Estimates for ideal, clean interfaces

crystal; method; remark; result
film of orthorhombic Pd7Se4 (100) on cubic YIr2 (100); estimated r2SCAN+rVV10; -; ideal work of separation (W_sep) 3.47 J/m2
film of tetragonal WO3 (001) on kesterite-type Cu2ZnSnS4 (001); estimated r2SCAN+rVV10; -; ideal work of separation (W_sep) 0.58 J/m2
film of B2 TmTl (110) on TiSi2 (021) (Cmcm); estimated r2SCAN+rVV10; -; ideal work of separation (W_sep) 2.23 J/m2
Pnma PtGe(001) on C2/m Sr2Ru3O10(10-1); estimated r2SCAN+rVV10; -; ideal work of separation (W_sep) 2.07 J/m2
film of hexagonal Ti2AlC (0001) on CaCu5-type ThIr5 (11-21); estimated r2SCAN+rVV10; -; ideal work of separation (W_sep) 5.43 J/m2
film of cubic InAs (110) on orthorhombic CaTiO3 (001); estimated r2SCAN+rVV10; -; ideal work of separation (W_sep) 0.55 J/m2
film of cubic HfN (100) on cubic Co2MnGa (110); estimated r2SCAN+rVV10; -; ideal work of separation (W_sep) 3.06 J/m2
film of cubic GaP (100) on tetragonal BiOF (001); estimated r2SCAN+rVV10; -; ideal work of separation (W_sep) 0.68 J/m2
Y (0001) on lithiophosphate-structured Li3PO4 (010); estimated r2SCAN+rVV10; this method failed a lab check: a work of adhesion's change between two substrates; separation work 0.78 J/m2
Fd-3m HfW2(100) on Pm-3n V3Si(100); estimated r2SCAN+rVV10; -; ideal work of separation (W_sep) 5.59 J/m2
film of TiAl3-type NbGa3 (101) on cubic PbSe (110); estimated r2SCAN+rVV10; this method failed a lab check: work of separation; ideal work of separation (W_sep) 1.22 J/m2
film of rhombohedral ScCl3 (0001) on rhombohedral Sr3P2O8 (0001); estimated r2SCAN+rVV10; -; ideal work of separation (W_sep) 0.23 J/m2